Values estimated by a neural network for possibly hypothetical materials.

With ML-r²SCAN+rVV10, we obtain for Pm-3m AuZn(100) on C2/m Nb2Se(001) (remark: this method failed a lab check) a work per unit area to separate the interface into two free surfaces of 1.51 J/m^2.

With ML-r²SCAN+rVV10, we obtain for monoclinic Ca<sub>3</sub>V<sub>2</sub>O<sub>8</sub> (11-2) covered by orthorhombic RuAs<sub>2</sub> (010) (remark: this method failed a lab check) a work per unit area to separate the interface into two free surfaces of 0.75 J/m^2.

Calculations on bcc Mo (110) covered by γ-Sr<sub>2</sub>GeSe<sub>4</sub> (100) with ML-r²SCAN+rVV10 (remark: this method failed a lab check) yield a work per unit area to separate the interface into two free surfaces of 2.05 J/m^2.

With ML-r²SCAN+rVV10, we obtain for cubic KCl (100) covered by rhombohedral KLaO<sub>2</sub> (0001) (remark: this method failed a lab check) a work per unit area to separate the interface into two free surfaces of 0.22 J/m^2.

Calculations on HgPbF<sub>6</sub> (01-12) (R-3) covered by rhombohedral Bi<sub>4</sub>Te<sub>3</sub> (10-14) with ML-r²SCAN+rVV10 (remark: this method failed a lab check) yield a work per unit area to separate the interface into two free surfaces of 1.33 J/m^2.

With ML-r²SCAN+rVV10, we obtain for Cmcm TiSi2(021) on P-43n Ag3PO4(110) (remark: this method failed a lab check) a work per unit area to separate the interface into two free surfaces of 1.99 J/m^2.

Calculations on Fm-3m NaCl(110) on Pm-3m BaZrO3(100) with ML-r²SCAN+rVV10 (remark: this method failed a lab check) yield a work per unit area to separate the interface into two free surfaces of 0.76 J/m^2.

With ML-r²SCAN+rVV10, we obtain for rhombohedral RhF<sub>3</sub> (01-12) covered by hexagonal MnTe (11-20) (remark: this method failed a lab check) a work per unit area to separate the interface into two free surfaces of 1.82 J/m^2.